Estimates for ideal, clean interfaces

Calculations on bcc Ta(110) grown on cubic ZnSe(111)B with ML-predicted r2SCAN+rVV10 (remark: this method failed a lab check: work of separation) yield a work of separation of 2.42 J/m².
Calculations on tetragonal Ti$_{4}$O$_{5}$(001) grown on cubic LaSb(100) with ML-predicted r2SCAN+rVV10 yield a work of separation of 1.43 J/m².
Calculations on orthorhombic Ni$_{3}$B(010) grown on rhombohedral Bi$_{2}$GeTe$_{4}$(0001) with ML-predicted r2SCAN+rVV10 (remark: this method failed a lab check: work of separation) yield a work of separation of 1.82 J/m².
With ML-predicted r2SCAN+rVV10, we obtain for P63/mmc Co(0001) on I41md TaP(103) a work of separation of 3.74 J/m².
With ML-predicted r2SCAN+rVV10, we obtain for MoSi2-type TaNi$_{2}$(001) grown on cubic GaN(100) (remark: this method failed a lab check: work of separation) a work of separation of 5.74 J/m².
Calculations on C2/m Pt3Si(110) on P-31m Ta2N(10-10) with ML-predicted r2SCAN+rVV10 yield a work of separation of 4.14 J/m².
With ML-predicted r2SCAN+rVV10, we obtain for cubic YB$_{6}$(110) grown on fcc Ag(110) a work of separation of 2.16 J/m².
Calculations on the Ca(001)–polar orthorhombic hafnia-type ZrO$_{2}$(100) interface with ML-predicted r2SCAN+rVV10 (remark: this method failed a lab check: a work of adhesion's change between two substrates) yield a work of separation of 1.51 J/m².
Calculations on P-4m2 AlInP2(100) [zincblende (110)] on P-1 Te3SeO8(001) with ML-predicted r2SCAN+rVV10 yield a work of separation of 0.48 J/m².
With ML-predicted r2SCAN+rVV10, we obtain for orthorhombic PdGe(011) grown on orthorhombic K$_{2}$PtS$_{2}$(011) (remark: this method failed a lab check: work of separation) a work of separation of 0.82 J/m².
With ML-predicted r2SCAN+rVV10, we obtain for body-centered tetragonal In(101) grown on tetragonal VNi$_{3}$(101) a work of separation of 3.28 J/m².
With ML-predicted r2SCAN+rVV10, we obtain for tetragonal TaP(001) grown on CsCl-type LiTl(110) a work of separation of 2.63 J/m².
With ML-predicted r2SCAN+rVV10, we obtain for orthorhombic Sr$_{2}$Nb$_{2}$O$_{7}$(010) grown on cubic CuBr(110) a work of separation of 0.57 J/m².
With ML-predicted r2SCAN+rVV10, we obtain for the Sb(0001)–IrSi(011) interface (remark: this method has passed no lab check, and failed one on pairs that react) a work of separation of 0.97 J/m².
With ML-predicted r2SCAN+rVV10, we obtain for tetragonal SnO$_{2}$(101) grown on orthorhombic RuAs$_{2}$(010) a work of separation of 1.43 J/m².
Calculations on orthorhombic Cu$_{3}$Sn(001) grown on cubic TbHg(100) with ML-predicted r2SCAN+rVV10 yield a work of separation of 2.52 J/m².